Machine-learning estimates for materials that may not exist (not simulated directly).

Calculations on the pentatitanium trisilicide (10-10) [P63/mcm]/hafnium germanate (001) [I41/a] interface with ML-r2SCAN+rVV10 (remark: this method failed a lab check) yield a work of separation of 3.28 J/m².
With ML-r²SCAN, we obtain for SnY6P2S3 [C2/m] a shear modulus of 54 GPa.
Calculations on a (11-23) slab of Rb3Y2As3O12 [R-3c] with ML-r²SCAN yield an ionization energy of 5.31 eV.
With ML-HSE06, we obtain for SiScLaOx glass (Si:Sc:La = 61:21:18) (remark: a learned potential made the glass) an estimated gap with tail states of 5.75 eV.
With ML-r2SCAN+rVV10, we obtain for MnBi10Te7 [P-3m1] an estimated band gap of 0.00 eV.
With ML-r²SCAN, we obtain for Ni2SrBaAs4 [Amm2] a plasma frequency of 3.65 eV.
Calculations on a (001) slab of VLiCs2F6 [Pnma] with ML-r2SCAN+U+rVV10 yield a surface energy of 0.36 J/m2.
Calculations on MgCd2S3 [Cmc21] with ML-HSE06 yield an estimated band gap of 2.95 eV.
With ML-r2SCAN+rVV10, we obtain for a (010) slab of Sr5NaGeSe5 [Pmm2] an ionization energy of 3.67 eV.
Calculations on amorphous Si92Y8 oxynitride with 82% N with ML-r²SCAN (remark: a learned potential made the glass) yield a static dielectric constant of 9.0.
With ML-r2SCAN+rVV10, we obtain for the barium hydride iodide (001) [P4/nmm]/copper diselenide (101) [Pnnm] interface (remark: this method failed a lab check) a work of separation of 0.30 J/m².
With ML-r2SCAN+rVV10 with HSE06 band edges, we obtain for the antimonene monolayer/rhenium(0001) interface (remark: this method failed a lab check) an electron barrier of 0.76 eV.